Machine-learning estimates, not calculations

CoAl(110) [Pm-3m] grown on Ni<sub>3</sub>P(110) [I-4] by ML-estimated r2SCAN+rVV10 -> work of separation per unit area 3.32 J/m2
CaAgAs(10-10) [P-62m] grown on CdS(0001)A [P6<sub>3</sub>mc] by ML-estimated r2SCAN+rVV10 -> work of separation per unit area 1.28 J/m2
PdHg(111) [P4/mmm] grown on Au(100) [Fm-3m] by ML-estimated r2SCAN+rVV10 -> work of separation per unit area 2.3 J/m2
I222 Ag2BaSnSe4(010) on Fm-3m Li2S(111) by ML-estimated r2SCAN+rVV10 -> work of separation per unit area 0.25 J/m2
Co(0001) [P6<sub>3</sub>/mmc] grown on Nd<sub>2</sub>O<sub>3</sub>(0001) [P-3m1] by ML-estimated r2SCAN+rVV10 (remark: this method failed a lab check: work of separation) -> work of separation per unit area 1.37 J/m2
YB<sub>6</sub>(111) [Pm-3m] grown on Ba<sub>3</sub>As<sub>2</sub>O<sub>8</sub>(0001) [R-3m] by ML-estimated r2SCAN+rVV10 (remark: this method failed a lab check: work of separation) -> work of separation per unit area 0.8 J/m2
Ga<sub>2</sub>AsP(100) [P-4m2] [zincblende (110)] grown on PrScO<sub>3</sub>(100) [Pnma] by ML-estimated r2SCAN+rVV10 -> work of separation per unit area 1.41 J/m2
Pd<sub>4</sub>S(001) [P-42<sub>1</sub>c] grown on YZn(100) [Pm-3m] by ML-estimated r2SCAN+rVV10 -> work of separation per unit area 4.85 J/m2
Pm-3m SrMg(111) on P63/mmc Al5C3N(0001) by ML-estimated r2SCAN+rVV10 (remark: this method failed a lab check: work of separation) -> work of separation per unit area 1.1 J/m2
R-3m CaCN2(01-12) on I4/mmm Ca2ZnN2(001) by ML-estimated r2SCAN+rVV10 -> work of separation per unit area 0.87 J/m2
In(110) [I4/mmm] grown on ThRh<sub>3</sub>(100) [Pm-3m] by ML-estimated r2SCAN+rVV10 -> work of separation per unit area 3.84 J/m2
TiC(100) [Fm-3m] grown on SiS<sub>2</sub>(110) [Ibam] by ML-estimated r2SCAN+rVV10 (remark: this method failed a lab check: work of separation) -> work of separation per unit area 0.3 J/m2
Fm-3m Pd(111) on I41/amd YSi2(001) by ML-estimated r2SCAN+rVV10 -> work of separation per unit area 4 J/m2
Pm-3n V3Sb(100) on Pnma NiGe(011) by ML-estimated r2SCAN+rVV10 -> work of separation per unit area 2.97 J/m2
Im-3m W(110) on R-3c CaCO3(0001) by ML-estimated r2SCAN+rVV10 (remark: this method failed a lab check: work of separation) -> work of separation per unit area 1.03 J/m2
Mg(10-10) [P6<sub>3</sub>/mmc] grown on ThGe(100) [Fm-3m] by ML-estimated r2SCAN+rVV10 -> work of separation per unit area 1.44 J/m2
Co<sub>2</sub>B(101) [I4/mcm] grown on TaN(10-11) [P-6m2] by ML-estimated r2SCAN+rVV10 -> work of separation per unit area 4.5 J/m2
TiSe(10-10) [P6<sub>3</sub>/mmc] grown on InTaO<sub>4</sub>(11-1) [P2/c] by ML-estimated r2SCAN+rVV10 (remark: this method failed a lab check: work of separation) -> work of separation per unit area 1.52 J/m2
W(110) in contact with TiO2-terminated SrTiO<sub>3</sub>(001) (cubic perovskite structure) by ML-estimated r2SCAN+rVV10 (remark: this method failed a lab check: a work of adhesion's change between two substrates) -> interface separation energy 2.07 J/m2
P63/mmc WB2(0001) on P63/mcm Sc5Si3(0001) by ML-estimated r2SCAN+rVV10 -> work of separation per unit area 4.15 J/m2
BP(100) [F-43m] grown on Cs<sub>2</sub>SnCl<sub>6</sub>(100) [Fm-3m] by ML-estimated r2SCAN+rVV10 -> work of separation per unit area 0.2 J/m2
Co<sub>2</sub>MnSi(111) [Fm-3m] grown on In(001) [I4/mmm] by ML-estimated r2SCAN+rVV10 -> work of separation per unit area 2.75 J/m2
Pnma SrRuO3(010) on P-43m Cu3TaS4(100) by ML-estimated r2SCAN+rVV10 (remark: this method failed a lab check: work of separation) -> work of separation per unit area 1.26 J/m2
Au(100) [Fm-3m] grown on BaS<sub>3</sub>(100) [P-42<sub>1</sub>m] by ML-estimated r2SCAN+rVV10 (remark: this method failed a lab check: work of separation) -> work of separation per unit area 0.95 J/m2
NbSi<sub>2</sub>(0001) [P6<sub>2</sub>22] grown on NbAs<sub>2</sub>(001) [C2/m] by ML-estimated r2SCAN+rVV10 -> work of separation per unit area 3.23 J/m2
NbGe<sub>2</sub>(10-10) [P6<sub>2</sub>22] grown on Fe<sub>2</sub>B(101) [I4/mcm] by ML-estimated r2SCAN+rVV10 -> work of separation per unit area 3.43 J/m2
P6322 Ni3N(0001) on P63/mcm Zr5Si3(0001) by ML-estimated r2SCAN+rVV10 -> work of separation per unit area 4.37 J/m2
TiGe<sub>2</sub>(010) [Fddd] grown on MgBe<sub>2</sub>N<sub>2</sub>(0001) [P-3m1] by ML-estimated r2SCAN+rVV10 (remark: this method failed a lab check: work of separation) -> work of separation per unit area 0.8 J/m2
V(100) [Im-3m] grown on Mg<sub>3</sub>Nb<sub>6</sub>O<sub>11</sub>(10-10) [P-3m1] by ML-estimated r2SCAN+rVV10 (remark: this method failed a lab check: work of separation) -> work of separation per unit area 2.76 J/m2
MgCu<sub>2</sub>(111) [Fd-3m] grown on Ho(10-11) [P6<sub>3</sub>/mmc] by ML-estimated r2SCAN+rVV10 -> work of separation per unit area 3.1 J/m2
BaTiF<sub>6</sub>(11-20) [R-3m] grown on Mg<sub>2</sub>Sn(111) [Fm-3m] by ML-estimated r2SCAN+rVV10 -> work of separation per unit area 0.64 J/m2
P-6m2 WC(10-10) on I4/mmm Ca4P2O(110) by ML-estimated r2SCAN+rVV10 (remark: this method failed a lab check: work of separation) -> work of separation per unit area 1.14 J/m2